These calculated values have been blurred a little, so none is exact

At the approximate HSE06 level, the Sc_Hf-V_O pair in monoclinic HfO2 in P21/c (remark: at or just beyond a band edge in HSE06) shows a transition level above valence band (-2/-3) of 6.02 eV.